crystal & space group & case & theory & remark & result \\
\hline
largely disordered CrHf–a-Al$_2$O$_3$ interface, with 7 interfacial O atoms per nm² & - & - & ML-r2SCAN & a learned potential made the glass & unrelaxed work of separation 2.93 J m-2 \\
InO$_9$Ta$_3$ & No. 11 & - & ML-HSE06 & - & high-frequency dielectric constant 4.63 \\
GeTe2 & P21/c & - & ML-r2SCAN & - & ion-clamped dielectric constant (r²SCAN) 10.0 \\
GaHgO3 & P-31m & neutral O vacancy, O-rich & ML-r2SCAN & - & E$_{form}$ 0.42 eV \\